Surrogate-model predictions

At the ML-predicted HSE06 hybrid DFT level, In on Hf's site next to P on Hf's site in HfO2 (space group Pca21) shows an association energy (energy cost of separating the pair) for Fermi level at the host's own trapped hole's level of 0.51 eV.
At the ML-HSE06 hybrid DFT level, the Sr_Ga–Re_Ga complex in zinc blende gallium arsenide (space group F4̄3m) (remark: shallow levels aren't counted) shows a (−1/0) defect level above the top of the valence band of 0.91 eV.
According to ML-HSE06 hybrid DFT, As on O's site next to As on Si's site in α-quartz SiO2 (space group P3221) has an association energy (energy cost of separating the pair) for neutral pair from neutral constituents of 3.78 eV.
At the ML-predicted HSE06 hybrid DFT level, the Sn_Al–O_N complex in wurtzite aluminum nitride (space group P6₃mc) shows an association energy (energy cost of separating the pair) for neutral pair from neutral constituents of 2.97 eV.
At the ML-HSE06 hybrid DFT level, the Sn_Si–Hf_Si complex in β-silicon nitride (remark: shallow levels aren't counted) shows a (−2/0) defect level above the top of the valence band of 3.99 eV.
According to surrogate r2SCAN meta-GGA, interstitial Hf diffusion in ordered zinc blende In₀.₅Ga₀.₅As (q = +4) has a migration barrier of 1.69 eV.
According to ML-predicted r2SCAN meta-GGA, Mo migration by the interstitial mechanism in ZrO2 (space group P21/c) (monoclinic, charge +6) has a migration barrier of 2.23 eV.
According to estimated HSE06 hybrid DFT, a vacancy of C next to interstitial Cr in 4H-SiC (space group P63mc) has an association energy (energy cost of separating the pair) for neutral pair from neutral constituents of 3.79 eV.
At the estimated r2SCAN meta-GGA level, diffusion of the Cl_P-V_P complex in zinc blende indium phosphide (q = -1) shows a migration barrier of 2.21 eV.
At the ML-predicted HSE06 hybrid DFT level, the F_N–C_B complex in hexagonal boron nitride shows an association energy (energy cost of separating the pair) for C_B⁰ + F_N⁰ → (C_B-F_N)⁰ of 1.63 eV.
At the ML-estimated HSE06 hybrid DFT level, the V_O–Fe_Ti complex in rutile (titanium dioxide) (remark: shallow levels aren't counted) shows a (+1/+2) defect level above the top of the valence band of 1.01 eV.
At the estimated HSE06 hybrid DFT level, interstitial vanadium next to Cd-site Re in cubic cadmium telluride (remark: shallow levels aren't counted) shows a (+1/+2) defect level above the top of the valence band of 0.76 eV.
According to surrogate HSE06 hybrid DFT, the V_S–Nb_Mo complex in molybdenite (molybdenum disulfide) (space group P6₃/mmc) (remark: shallow levels aren't counted) has a (−2/−1) defect level above the top of the valence band of 1.34 eV.
At the ML-predicted r2SCAN meta-GGA level, diffusion of the H_Ta-V_Ta complex in bcc tantalum shows a migration barrier of 0.72 eV.
According to surrogate HSE06 hybrid DFT, Al on Zn's site next to C on O's site in wurtzite ZnO (space group P63mc) (remark: shallow levels aren't counted) has a (+3/+5) defect level above the top of the valence band of 0.1 eV.
According to ML-estimated HSE06 hybrid DFT, the Crᵢ–V_Al complex in theta-alumina (remark: shallow levels aren't counted) has a (+1/+2) defect level above the top of the valence band of 0.96 eV.